At the ML-r2SCAN+rVV10 with HSE06 band edges level, Ag(001) deposited on Sb2O3(100) shows an n-type Schottky barrier of 0.96 eV.

According to ML-r2SCAN+rVV10 with HSE06 band edges, Re(0001) deposited on Mg-terminated KMgF3(001) has an n-type Schottky barrier of 4.68 eV.

At the ML-r2SCAN+rVV10 with HSE06 band edges level, CuAu(101) deposited on PbWO4(101) shows an n-type Schottky barrier of 2.18 eV.

At the ML-r2SCAN+rVV10 with HSE06 band edges level, Ni(111) deposited on ZnTiO3(10−14) shows an n-type Schottky barrier of 1.51 eV.

According to ML-r2SCAN+rVV10 with HSE06 band edges, Be(0001) deposited on Ta2O5(110) has an n-type Schottky barrier of 1.60 eV.

According to ML-r2SCAN+rVV10 with HSE06 band edges, Ag(111) deposited on LiCl(110) has an n-type Schottky barrier of 3.94 eV.

According to ML-r2SCAN+rVV10 with HSE06 band edges, Os(0001) deposited on Y2SiO5(001) has an n-type Schottky barrier of 3.58 eV.

At the ML-r2SCAN+rVV10 with HSE06 band edges level, NiAl(110) deposited on Nb2O5(111) shows an n-type Schottky barrier of 0.39 eV.

At the ML-r2SCAN+rVV10 with HSE06 band edges level, Ir(001) on Na2O(110) (antifluorite structure) shows an n-type Schottky barrier of 0.96 eV.

According to ML-r2SCAN+rVV10 with HSE06 band edges, Sb(0001) on LiCl(110) (rock salt structure) has an n-type Schottky barrier of 4.32 eV.

According to ML-r2SCAN+rVV10 with HSE06 band edges, Au(111) deposited on La2SiO5(100) has an n-type Schottky barrier of 3.83 eV.

At the ML-r2SCAN+rVV10 with HSE06 band edges level, CuAu(101) deposited on MgCO3(10−14) shows an n-type Schottky barrier of 3.09 eV.

At the ML-r2SCAN+rVV10 with HSE06 band edges level, Pt(001) on NaCl(110) (rock salt structure) shows an n-type Schottky barrier of 3.14 eV.

At the ML-r2SCAN+rVV10 with HSE06 band edges level, Ni(001) deposited on 4H-structured SiC(11−20) shows an n-type Schottky barrier of 1.63 eV.

According to ML-r2SCAN+rVV10 with HSE06 band edges, Sn(100) deposited on LaAlO3(10−14) has an n-type Schottky barrier of 1.38 eV.

According to ML-r2SCAN+rVV10 with HSE06 band edges, Tl(0001) on ZnGa2O4(001) (spinel structure) has an n-type Schottky barrier of 0.70 eV.

At the ML-r2SCAN+rVV10 with HSE06 band edges level, Mg(0001) deposited on corundum-structured Al2O3(0001) shows an n-type Schottky barrier of 3.81 eV.

According to ML-r2SCAN+rVV10 with HSE06 band edges, Cu(111) on BaWO4(101) (scheelite structure) has an n-type Schottky barrier of 2.95 eV.

According to ML-r2SCAN+rVV10 with HSE06 band edges, CuPd(110) deposited on Li2CO3(001) has an n-type Schottky barrier of 4.22 eV.

According to ML-r2SCAN+rVV10 with HSE06 band edges, Ni(001) on La2SiO5(−101) (X1 oxyorthosilicate structure) has an n-type Schottky barrier of 2.73 eV.

At the ML-r2SCAN+rVV10 with HSE06 band edges level, Ta(110) deposited on SrMoO4(112) shows an n-type Schottky barrier of 0.74 eV.

According to ML-r2SCAN+rVV10 with HSE06 band edges, Ir(111) deposited on AlF3(11−20) has an n-type Schottky barrier of 2.34 eV.

At the ML-r2SCAN+rVV10 with HSE06 band edges level, TiN(001) deposited on BaO-terminated BaZrO3(001) shows an n-type Schottky barrier of 0.61 eV.

At the ML-r2SCAN+rVV10 with HSE06 band edges level, Mo(110) on AlPO4(10−12) (berlinite structure) shows an n-type Schottky barrier of 2.77 eV.